Surrogate-model predictions for real and hypothetical materials.

Task: estimate the ML-r2SCAN+rVV10 result for the CuGaO2(01-12) (R-3m)/KAuO2(010) (Pmmm) interface (remark: this method failed a lab check).
Answer: work of interfacial separation 0.3 J/m²

Task: estimate the ML-r²SCAN result for triclinic Y16AgGa15O48 [#2].
Answer: electron effective mass 7 m_0

Q: What does ML-r2SCAN with HSE06 band edges give for H_i in triclinic Bi6Ti3TeO18 [#1] (in the growth limit that most favours this defect) (remark: further charges may be stable)?
A: The formation energy with the Fermi level at midgap is 0.2 eV.

Q: What does ML-r²SCAN give for orthorhombic La2Ga3 [#64]?
A: The heat of formation is -0.7 eV per atom.

Q: What does ML-r2SCAN+rVV10 with HSE06 band edges give for Y(10-10)/1L-MoSSe (S side down) (remark: this method failed a lab check)?
A: The Ec − EF at the interface is 0.7 eV.

Task: estimate the ML-r2SCAN+rVV10 with HSE06 band edges result for ThO2(111) with a Cu3Au(111) overlayer.
Answer: Ec − EF at the interface 2.7 eV

Task: estimate the ML-r²SCAN result for tetragonal YLa2Cu [#90].
Answer: plasma frequency ωp 2.0 eV

Task: estimate the ML-r2SCAN+rVV10 with HSE06 band edges result for Pnma LaGaO3(100) on I-42m Cu2HgGeS4(110).
Answer: VBM of LaGaO3 relative to Cu2HgGeS4 -2.2 eV

Q: What does ML-r2SCAN+rVV10 give for C6H15FeF6O3As [P-1]?
A: The electron effective mass is 6 m_0.

Q: What does ML-r²SCAN give for Al0.46Ta0.44Si0.1O1.99 glass (remark: a learned potential made the glass)?
A: The static dielectric constant is 11.

Q: What does ML-HSE06 with spin–orbit coupling give for In0.375Al0.375Ga0.25As0.8125P0.1875/InAs0.75P0.25 on In0.5Ga0.5As(001) (remark: this method failed a lab check)?
A: The VBM of In0.375Al0.375Ga0.25As0.8125P0.1875 relative to InAs0.75P0.25 is -0.2 eV.

Q: What does ML-r²SCAN give for the Al_Mg + Mg_Al antisite pair in cubic Mg3Zn2Al18 [#227] (charge: 0)?
A: The antisite pair formation energy (nearby sites) is 0.5 eV.